Learned estimates of DFT results for materials that may not exist (not simulated directly).

Formula, Space group, Case, Method, Remark, Result
AgHf4As3, #166, (01-18) face, ML-DFT-r2SCAN, -, surface formation energy 1.03 J/m²
ZrTi2Ga, Cmcm, (010) surface, ML-DFT-r2SCAN, -, E_vac − EF 3.43 eV
Ac2MgSiN4, #82, N_Ac defect, ML-DFT-HSE06, further charges may be stable, (0/-1) acceptor level above the valence band 1.41 eV
La4CuGe3, Pmm2, (112) surface, ML-DFT-r2SCAN, -, E_vac − EF 3.05 eV
Im-3m Na(100) on R-3m Bi2Te2S(0001), -, -, ML-r²SCAN+rVV10 with HSE06 band edges, this method failed a lab check, barrier height ΦBn -0.98 eV
Ni5Si3, P63/mcm, "Si migration by the vacancy mechanism, path: the easiest", ML-r²SCAN on a learned potential's paths, -, E_mig 0.82 eV
Hf2GeRuO8, P21212, -, ML-DFT-r2SCAN, without LO-TO splitting, ω_max(Γ) 806 cm-1
Pt(NH3)2(OH)2Cl2, #14, -, "ML-r²SCAN+rVV10, without spin-orbit coupling, averaged at 300 K, over all directions", -, mean hole effective mass mh* 4.0 mₑ
TiNi4As2, R-3m, -, ML-DFT-r2SCAN, -, plasma frequency ωp 3.46 eV
Ca2Ag2Ga, #71, -, ML-DFT-r2SCAN, -, resistivity ρ at 300 K 21.9 μΩ cm
CaPb3 deposited on InAs(001), -, -, ML-DFT-r2SCAN, -, interfacial energy -0.13 J/m²
amorphous Hf73Y17Ti10 oxide, -, -, ML-r²SCAN with HSE06's shift, a learned potential made the glass; this method failed a lab check, predicted optical gap E_opt from Tauc extrapolation 4.46 eV
amorphous SiO2/HfO2 with an oxide layer of 75% Cs and 25% Dy, -, -, ML-DFT-r2SCAN, a learned potential made the glass; this method failed a lab check; the HfO2 is largely crystalline, gate threshold voltage shift -1.769 V
BaAs2O6, #15, Ir_As defect, ML-DFT-HSE06, further charges may be stable, (0/-1) acceptor level above the valence band 3.10 eV
Ca3La6Si4Ge2, #123, -, ML-DFT-r2SCAN, -, ΔEf -0.72 eV per atom
Sr4Cd3In2PbSe11, #8, -, ML-r²SCAN+rVV10, without LO-TO splitting, ω_max(Γ) 228 cm-1